formula & symmetry & case & method & remark & result \\
\hline
InBi contact on SiGe(110) & - & - & ML-r2SCAN with HSE06 band edges & this method failed a lab check & electron Schottky barrier 0.85 eV \\
CuAl₂(110) (I4/mcm)/GaS(0001) (P6₃/mmc) & - & - & ML-r2SCAN+rVV10 & this method failed a lab check & W_sep 0.31 J/m² \\
Ba2Ag2Ga3 & Cmcm & neutral Ga vacancy, Ga-rich & ML-r2SCAN+rVV10 & - & energy of formation 1.16 eV \\
Hg2Zn3Te5 & P-4m2 & - & ML-r²SCAN & - & estimated Eg 0.61 eV \\
SrYNpO₆ & #163 & - & ML-r²SCAN & - & average electron effective mass 44 m_0 \\
Hf₂Ge (010) surface & #58 & - & ML-r²SCAN & - & electron work function 4.13 eV \\
AcGaHfO₅ & #15 & - & ML-r2SCAN, with HSE06's ε∞ & - & ε(0) 20.1 \\
Sc₄RhPS₂ & #10 & - & ML-r2SCAN+rVV10 & - & ωp 3.22 eV \\
Zr₃Tc₄Si₁₃ & #223 & - & ML-r²SCAN & - & bulk modulus B0 178 GPa \\
melt-quenched amorphous Ge–Si–Sb–Te (18 at.% Ge, 15 at.% Si, 51 at.% Sb and 16 at.% Te) & - & - & ML-r2SCAN+D3 & a learned potential made the glass & estimated gap without tail states 1.02 eV \\
Ba₅Sr₃Hg₂O₁₀ & #121 & barium self-interstitial, under the most favorable growth conditions for the defect & ML-r2SCAN with HSE06 band edges & further charges may be stable & defect formation energy with EF halfway between the VBM and CBM 3.82 eV \\
SrSc₂ZrS₆ & #146 & - & ML-r²SCAN & - & average electron effective mass 2.07 m_0 \\
BeGa4S10 & P4/ncc & - & ML-r²SCAN & - & estimated Eg 1.87 eV \\
KDyS₂(101̄4) (R3̄m)/ZrOS(100) (P2₁3) heterojunction, lattice match 2 & - & - & ML-r2SCAN+rVV10 with HSE06 band edges & 4f levels left out & valence-band edge of KDyS₂ above that of ZrOS 0.02 eV \\
MnSi(BO₃)₂ & #148 & - & ML-r2SCAN+U and HSE06 & - & ε(0) 8.9 \\
Na3LiZr2S6 & C2/m & Tb on Zr's site & an ML model of the study of a defect (r2SCAN, against HSE06's band edges, with one trapped carrier's self-interaction removed) & further charges may be stable & defect formation energy at mid-gap under the most favorable growth conditions 0.31 eV \\
Fe₄Ni₅Mn & #123 & - & ML-r²SCAN & - & modulus of elasticity in shear 84 GPa \\
a-Ti₀.₇Be₀.₃O₁.₇/GaSb interface & - & - & ML-r2SCAN with hybrid band edges & a learned potential made the glass; this method failed a lab check & conduction-edge offset (Ti₀.₇Be₀.₃O₁.₇ relative to GaSb) 0.93 eV \\
Ba₃SrRu₂O₉ (101̄2) surface & #164 & - & ML-r²SCAN & - & γ_surf 1.00 J/m² \\
ErCuS₂ & #14 & - & ML-r²SCAN & - & mh* 0.78 m_0 \\
melt-quenched amorphous Ga–Sb–S (29 at.% Ga, 21 at.% Sb and 50 at.% S) & - & - & an ML model of a learned potential & - & ρ 4.07 g/cm³ \\
AgNbWO₆ & #146 & neutral oxygen monovacancy, oxygen-rich environment & ML-r²SCAN & - & energy of formation 4.37 eV \\
NbS₂ contact to 1L ZrNCl & - & - & ML-r2SCAN+rVV10 & - & work per unit area to rigidly separate the interface 0.24 J/m² \\
interface of Hg₀.₅₆₂₅Zn₀.₃₁₂₅Cd₀.₁₂₅S₀.₁₂₅Se₀.₈₇₅ with In₀.₁₈₇₅Al₀.₈₁₂₅As₀.₁₂₅Sb₀.₈₇₅ grown on InP(110) & - & - & ML-HSE06 + spin-orbit coupling & this method failed a lab check & valence-band edge of Hg₀.₅₆₂₅Zn₀.₃₁₂₅Cd₀.₁₂₅S₀.₁₂₅Se₀.₈₇₅ above that of In₀.₁₈₇₅Al₀.₈₁₂₅As₀.₁₂₅Sb₀.₈₇₅ -0.97 eV \\